Surrogate-model predictions for possibly hypothetical materials

C₁₀H₁₂O₄Cr (space group No. 4)
functional: ML-r²SCAN+rVV10
stiffness coefficient c44: 6 GPa

Fm-3m Al(100) on Fm-3m Rh(110)
functional: ML-r²SCAN+rVV10
ΔΦ (Al relative to Rh): -0.3 eV

In₄Au₃ (space group No. 148)
functional: ML-r2SCAN
cohesive energy: 3.0 eV atom⁻¹

HfCo₃ (space group No. 221)
functional: ML-r2SCAN
vib. free energy (298 K): -18 meV atom⁻¹

SrRh₂Ga₂ (space group No. 129)
functional: ML-r2SCAN
absorptive part of the interband relative permittivity at 3 eV: 9

PdTe(0001)/Ca₂Si(100) junction
functional: ML-r²SCAN+rVV10
shortest film–substrate distance: 2.3 Å

MgReAs₃N₈ (space group No. 2)
functional: ML-r2SCAN
vib. free energy (298 K): 63 meV atom⁻¹

yttrium(III) phosphate (YPO₄) (space group No. 2)
functional: ML-r²SCAN+rVV10
TD derived from the average phonon frequency: 921 K

LiFeSi (space group No. 62)
functional: ML-r2SCAN
largest atom-resolved magnetic moment: 2.5 Bohr magnetons

Nd2CuGe2O8 (space group Cm)
functional: ML-r2SCAN
hole density-of-states effective mass: 10 m0

IrAgGa11 (space group C2/m)
functional: ML-r2SCAN
first (lowest) plasmon energy: 14 eV

Nb₂VTa (space group No. 225)
functional: ML-r2SCAN
total solar absorptance of an opaque surface: 37 %

La(111) on an Al₂SiO₅(101) substrate
functional: ML-r²SCAN+rVV10
metal–substrate distance: 1.6 Å

beta-lithium boronitride, substitutional Eu impurity at the Li site, growth conditions giving the lowest defect formation energy
functional: ML-r²SCAN with HSE06 band edges
remark: further charges may be stable
charge-state +2 formation energy (EF at the VB maximum): -1.9 eV

HfTi₂Ir₃ (space group No. 123)
functional: ML-r2SCAN
reflectivity (650 nm): 54 %

Ni₆Te₄Mo₂Ir (space group No. 71)
functional: ML-r2SCAN
absorptive part of the interband relative permittivity at 3 eV: 15

Ru₃Se₅F₂ (space group No. 148)
functional: ML-r²SCAN+rVV10
largest atom-resolved magnetic moment: 0.6 Bohr magnetons

half-Heusler TaIrSn
functional: ML-r2SCAN
maximum thickness-shear electromechanical coupling coefficient k²: 3 %

CrSi₂Ir (space group No. 119)
functional: ML-r2SCAN
Debye temperature θD: 477 K

Cr6CO3N2 (space group C2/m)
functional: ML-r2SCAN
first (lowest) plasmon energy: 11 eV

ZnAgSn₂Bi₂Te₄S₄ (space group No. 74)
functional: ML-r2SCAN
vib. free energy (600 K): -224 meV atom⁻¹

Ca₃AgBiO₆ (space group No. 167), T = 300 K
functional: ML-r2SCAN
κ_lat (grain size 100 nm): 1.3 W/(m K)

Hf2LaBi4P4 (space group Immm)
functional: ML-r2SCAN
product of resistivity and electron mean free path along the least favourable axis: 91 ×10⁻¹⁶ Ω m²

Sr₈SiSn₃Pt₈ (space group No. 15)
functional: ML-r2SCAN
reflectivity (550 nm): 47 %